A machine-learned model estimated all of the following values to approximate the stated functional; they are not calculations or measurements. Some random noise has been added.

The ML-r2SCAN+rVV10 number for the separation energy per unit area (after relaxation, impurity kept on the side that minimizes the energy) of N-ended antiperovskite-type Ti3AlN(001) coated with Pb(001), with a sheet density of 5.9e14 Cl atoms per cm² at the boundary (remark: this method has passed no lab check, and failed one on pairs that react) is 0.4 J/m².
The relaxed separation work for Ta(110) on rock salt-type ZrN(001) with Al at 1.00 monolayer coverage trapped beneath the film (remark: not checked against measurements), according to ML-r2SCAN, is 1.69 J/m2.
Q: What is the ML-r2SCAN+rVV10 interfacial work of separation (both surfaces relaxed, impurity retained by the one that binds it more strongly) for an interface holding Ti at an areal density of 9.0 nm^-2 between Nb(110) and LiF(110) (rock salt structure) (remark: this method failed a lab check: a work of adhesion's change between two substrates)? A: 1.3 J/m².
The relaxed film-substrate work of separation for a layer of Au(001) on a substrate of Hf-ended SrHfO3(101) (orthorhombic perovskite structure) with an amount of F equivalent to 0.88 ML sandwiched between them (remark: not checked against measurements), according to ML-r2SCAN, is 1.8 J/m2.
Based on ML-r2SCAN, the relaxed separation work for Ru(0001) in contact with MoN(10-10) (δ-MoN structure) across an interface containing 3.1e14 Si atoms per square centimetre (remark: not checked against measurements) is estimated at 1.3 J/m2.
The value we adopt for the ML-r2SCAN relaxed interfacial work of separation of the Cr(110)/MnP-type NiGe(210) boundary decorated with N at an areal density of 7.0 nm^-2 (remark: not checked against measurements) is 1.9 J/m2.
